Task: estimate the ML-r2SCAN+rVV10 result for bilayer LiAuBr4 (remark: this method failed a lab check).
Answer: separation energy per unit area 0.226 J m⁻²

Task: estimate the ML-r2SCAN+rVV10 result for bilayer Pt2SbTe2 (remark: this method failed a lab check).
Answer: separation energy per unit area 0.559 J m⁻²

Q: What does ML-r2SCAN+rVV10 give for a two-layer CuBr(OH) slab (remark: this method failed a lab check)?
A: The separation energy per unit area is 0.389 J m⁻².

Task: estimate the ML-r2SCAN+rVV10 result for a two-layer Cr3S4 slab (remark: this method failed a lab check).
Answer: separation energy per unit area 0.366 J m⁻²